An As<sub>O</sub> center in cubic NiMg<sub>6</sub>O<sub>8</sub> in Fm-3m was studied in an ML model of the study of a defect (r2SCAN, against HSE06's band edges) (remark: further charges may be stable), where its defect formation energy E<sub>f</sub> (E<sub>F</sub> at midgap, most favorable chemical potentials) equals 6.70 eV.
Nb(110) in contact with LiGaO<sub>2</sub>(100) was studied in ML-r2SCAN+rVV10 (remark: this method failed a lab check), where its W<sub>sep</sub> equals 2.69 J/m².
tetragonal Zn<sub>2</sub>CoGe(112) in P4/mmm was studied in ML-DFT-r2SCAN, where its work function Φ equals 4.49 eV.
Within ML-DFT-r2SCAN, trigonal SnSr<sub>3</sub>Si<sub>2</sub>O<sub>8</sub> in P-3m1 is found to have an electron effective mass m* of 1.04 m_e.
Within ML-r2SCAN+rVV10 with HSE06 band edges, a Zr<sub>In</sub> center in tetragonal ordered In<sub>0.5</sub>Ga<sub>0.5</sub>As in P-4m2 (remark: further charges may be stable) is found to have a transition level ε(+/0) measured from the VBM of 0.66 eV.
Within ML-r2SCAN+rVV10, tetragonal ZnKAs in P4/nmm (remark: without LO-TO splitting) is found to have a top zone-centre optical mode of 208 cm-1.
Within ML-r2SCAN+rVV10, NaLuS<sub>2</sub>(0001) deposited on GeS(100) (remark: this method failed a lab check) is found to have a W<sub>sep</sub> of 0.34 J/m².
Within ML-DFT-r2SCAN, tetragonal TlY<sub>2</sub>CuO in P4/mmm is found to have a ΔE<sub>f</sub> of -1.36 eV per atom.
orthorhombic K<sub>3</sub>AsTe<sub>2</sub>(010) in Immm was studied in ML-RPBE, where its OH adsorption energy (RPBE) equals 0.38 eV.
the In<sub>0.1875</sub>Al<sub>0.8125</sub>P/AlAs heterojunction, strained to GaAs (001) was studied in ML-HSE06 + spin-orbit coupling (remark: this method failed a lab check), where its valence band offset (In<sub>0.1875</sub>Al<sub>0.8125</sub>P relative to AlAs) equals -0.30 eV.
the Al<sub>0.875</sub>Ga<sub>0.125</sub>As/Al<sub>0.75</sub>Ga<sub>0.25</sub>As<sub>0.9375</sub>Sb<sub>0.0625</sub> heterojunction, strained to GaAs (001) was studied in ML-HSE06 + spin-orbit coupling (remark: this method failed a lab check), where its conduction band offset (Al<sub>0.75</sub>Ga<sub>0.25</sub>As<sub>0.9375</sub>Sb<sub>0.0625</sub> relative to Al<sub>0.875</sub>Ga<sub>0.125</sub>As) equals 0.04 eV.
tetragonal Y<sub>3</sub>Si(201) in P4<sub>2</sub>/n was studied in ML-DFT-r2SCAN, where its E<sub>surf</sub> equals 1.17 J/m².
Within ML-HSE06 on a learned potential's paths, Si migration by the vacancy mechanism in Pb5HfSi4O15 in P1 (charge: 1, path: the easiest) is found to have a migration barrier E<sub>m</sub> of 2.28 eV.
Within ML-DFT-r2SCAN, ZrGa on β-Ga2O3(001) is found to have an interfacial energy of -0.73 J/m².
orthorhombic TcFe<sub>5</sub>Am<sub>2</sub>O<sub>14</sub> in Imm2 was studied in ML-DFT-r2SCAN, where its ΔE<sub>f</sub> equals -2.00 eV per atom.
Within ML-r2SCAN+rVV10 with HSE06 band edges, a Br<sub>Se</sub> center in monoclinic HfSe<sub>3</sub> in P2<sub>1</sub>/m (in the growth environment that most promotes this defect) (remark: further charges may be stable) is found to have an E<sub>form</sub> (E<sub>F</sub> at midgap) of 0.88 eV.